# Output of a DFT surrogate for known or invented materials (not calculations)

[ML-r2SCAN+rVV10] AgMgHf₂ (space group #38): plasma frequency = 3.58 eV
[ML-r2SCAN meta-GGA] La₅Ti₂B₆ (space group #166): plasma frequency = 2.52 eV
[ML-r2SCAN meta-GGA] Y₂SnGa₁₀ (space group #139): plasma frequency = 4.56 eV
[ML-r2SCAN meta-GGA] Sc₆Au₅ (space group #71): plasma frequency = 3.21 eV
[ML-r2SCAN meta-GGA] Ti5In10CuMo (space group Pmm2): plasma frequency = 2.18 eV
[ML-r2SCAN meta-GGA] Ta₄Zr₃Ni₆ (space group #166): plasma frequency = 2.46 eV
[ML-r2SCAN meta-GGA] LaTi₃Ga₂Pt₇ (space group #176): plasma frequency = 2.26 eV
[ML-r2SCAN meta-GGA] Ra3Lu2Au4 (space group C2/m): plasma frequency = 2.42 eV
[ML-r2SCAN meta-GGA] Hf₆Zn₅Cu (space group #71): plasma frequency = 2.93 eV
[ML-r2SCAN meta-GGA] Sr2Y2Mg8Zr2Zn3 (space group I4/mmm): plasma frequency = 2.58 eV
[ML-r2SCAN meta-GGA] Mo₂V₂CoNi (space group #38): plasma frequency = 2.33 eV
[ML-r2SCAN meta-GGA] SeCo₂Li₅ (space group #71): plasma frequency = 2.95 eV
[ML-r2SCAN meta-GGA] Ca₂Zr₄Ni₃Sn₅Ru₆ (space group #136): plasma frequency = 1.92 eV
[ML-r2SCAN meta-GGA] Ni4PdPtSe8 (space group P3): plasma frequency = 2.34 eV
[ML-r2SCAN+rVV10] InSn₇Bi₂Sb₆ (space group #148): plasma frequency = 3.94 eV
[ML-r2SCAN meta-GGA] YPd₂Au₃ (space group #44): plasma frequency = 3.73 eV
[ML-r2SCAN meta-GGA] Zr₅Co₂Ga (space group #140): plasma frequency = 2.14 eV
[ML-r2SCAN meta-GGA] Mg₅InCoSn₇ (space group #160): plasma frequency = 4.63 eV
[ML-r2SCAN meta-GGA] AgAlGa6 (space group Cmmm): plasma frequency = 8.73 eV
[ML-r2SCAN meta-GGA] Ca₂MgFe₃ (space group #123): plasma frequency = 3.23 eV
[ML-r2SCAN meta-GGA] Y₇Al₇Zn₆Au₄ (space group #166): plasma frequency = 2.73 eV
[ML-r2SCAN meta-GGA] HfMn₁₂Ni₄SnPt₁₀ (space group #25): plasma frequency = 2.85 eV
[ML-r2SCAN meta-GGA] Ti₃NbV₅Sb₅ (space group #99): plasma frequency = 2.10 eV
[ML-r2SCAN meta-GGA] HfAlRe₅Mo₅ (space group #129): plasma frequency = 3.75 eV